Estimated by a model fitted to DFT

| crystal | space group | system | method | association energy (positive means attraction) for (N_{O}–Si_{O})^{-1} from N_{O}^{-1} + Si_{O}^{0} [eV] |
|---|---|---|---|---|
| monoclinic hafnium dioxide | No. 14 | complex formed by Si replacing O and N replacing O (Si_{O}–N_{O}) | ML-predicted hybrid DFT (HSE06) | 1.04 |